At the ML-r2SCAN+rVV10 level, amorphous N94Zn6 oxynitride with 87% N (remark: a learned potential made the glass) shows an energy of formation from the elements of -0.58 eV/atom. At the ML-r2SCAN+rVV10 level, amorphous Ti89Te11 oxide (remark: a learned potential made the glass) shows an energy of formation from the elements of -3.04 eV/atom. According to ML-r2SCAN meta-GGA, a-Mg₃₂Ti₁₁Zr₅₇ (remark: a learned potential made the glass) has an energy of formation from the elements of 0.15 eV/atom. At the ML-r2SCAN+rVV10 level, non-crystalline Hf₀.₆Ca₀.₄OxNy (N/(N+O) = 0.18) (remark: a learned potential made the glass) shows an energy of formation from the elements of -3.19 eV/atom. At the ML-r2SCAN+rVV10 level, non-crystalline Si₀.₈₂Ta₀.₁₄B₀.₀₄O₂.₀₅ (remark: a learned potential made the glass) shows an energy of formation from the elements of -2.96 eV/atom. According to ML-r2SCAN meta-GGA, amorphous Co70B28Si2 (remark: a learned potential made the glass) has an energy of formation from the elements of -0.02 eV/atom. According to ML-r2SCAN+rVV10, non-crystalline Ge₄₃Se₄₅Si₁₂ (remark: a learned potential made the glass) has an energy of formation from the elements of -0.12 eV/atom. At the ML-r2SCAN+rVV10 level, Sn17Hf12.9In4.1O66 glass (remark: a learned potential made the glass) shows an energy of formation from the elements of -2.49 eV/atom. At the ML-r2SCAN+rVV10 level, non-crystalline Al₀.₆₆B₀.₂₅P₀.₀₉O₁.₅₉ (remark: a learned potential made the glass) shows an energy of formation from the elements of -2.96 eV/atom. At the ML-r2SCAN+rVV10 level, non-crystalline Ta₀.₅₃P₀.₂₆Ge₀.₁₅Al₀.₀₆O₂.₃₆₅ (remark: a learned potential made the glass) shows an energy of formation from the elements of -2.69 eV/atom. According to ML-r2SCAN meta-GGA, a-B₉Co₆₆P₇Si₁₈ (remark: a learned potential made the glass) has an energy of formation from the elements of -0.14 eV/atom. At the ML-r2SCAN+rVV10 level, amorphous La41Ag25Ti18W16 oxide (remark: a learned potential made the glass) shows an energy of formation from the elements of -2.93 eV/atom.